Properties predicted by machine learning for real and hypothetical materials (not first-principles results)

Mg2ZnCdTe2Se2 [Pnma]
functional: ML-r²SCAN
static dielectric constant: 8

La2MgRu2 [P-31m]
functional: ML-r²SCAN
predicted E_gap: 0.0 eV

Gd2O3 [C2/m], B on O's site
functional: ML-r2SCAN with HSE06 band edges
remark: further charges may be stable
(-/0) level relative to the valence band maximum: 3.0 eV

cubic BaF2(111) covered by orthorhombic YGe3(001)
functional: ML-r2SCAN+rVV10
remark: this method failed a lab check
interfacial work of separation: 0.7 J/m^2

I-42d ZnSnP2(110) on P-3m1 BaMg2P2(0001)
functional: ML-r2SCAN+rVV10
remark: this method failed a lab check
interfacial work of separation: 0.9 J/m^2

Ca24Sn8Se7S [Pm-3m], Ca vacancy
functional: ML-HSE
remark: further charges may be stable
(-/0) level relative to the valence band maximum: 0.1 eV

CaSnF6(11-20) [R-3m]
functional: ML-r2SCAN+rVV10
IP: 10.0 eV

Mg(0001)–Sr-terminated orthorhombic perovskite-type SrSnO3(010) interface
functional: ML-r2SCAN+rVV10 with HSE06 band edges
Ec − EF at the interface: -0.1 eV